InAuNb2 [I4/mmm]
functional: ML-r2SCAN
bulk resistivity at room temperature: 21 μΩ·cm

AlAs0.5625Sb0.4375/In0.4375Al0.0625Ga0.5As heterojunction, strained to Cd0.25Mg0.75Se (110)
functional: ML-HSE06 + spin-orbit coupling
remark: this method failed a lab check
CBO (second layer relative to the first layer): -0.9 eV

Ba0.5Sr0.5HfO3/AgTaO3 heterojunction, strained to LaAl0.5Y0.5O3 (001)
functional: an ML model of a dielectric-dependent hybrid + spin-orbit coupling
remark: this method failed a lab check
CBO (second layer relative to the first layer): -1.8 eV

InTeSe [C2/m]
functional: ML-r2SCAN+rVV10
ΔH_f: -0.4 eV per atom

Al0.9375Ga0.0625As0.4375Sb0.5625/In0.9375Al0.0625As heterojunction, strained to InP (001)
functional: ML-HSE06 + spin-orbit coupling
remark: this method failed a lab check
VBO (first layer relative to the second layer): 0.0 eV

I4/mmm Pt2Si(112) on R-3c LaCuO3(01-12)
functional: ML-r2SCAN+rVV10
remark: this method failed a lab check
work of separation: 3.1 J m-2

Cu2O4AsF (012) surface [Fdd2]
functional: ML-r2SCAN+rVV10
ionization potential (IP): 7.1 eV

Ta5GeSb3 (10-11) surface [P6_3/mcm]
functional: ML-r2SCAN
vacuum work function: 4.2 eV